Machine-learning estimates, not calculations

## HfO2 (space group Pca21), interstitial Be next to interstitial Cr
ML-estimated HSE06 results
E$_{bind}$ (($\mathrm{Be_{i}}$-$\mathrm{Cr_{i}}$)$^{4+}$ from $\mathrm{Be_{i}}^{2+}$ + $\mathrm{Cr_{i}}^{2+}$, positive if bound): -0.41 eV

## 4H-silicon carbide, $\mathrm{B_{C}}$–$\mathrm{Mg_{Si}}$ center
surrogate HSE06 results
E$_{bind}$ (($\mathrm{B_{C}}$-$\mathrm{Mg_{Si}}$)$^{3-}$ from $\mathrm{B_{C}}^{-}$ + $\mathrm{Mg_{Si}}^{2-}$, positive if bound): -1.76 eV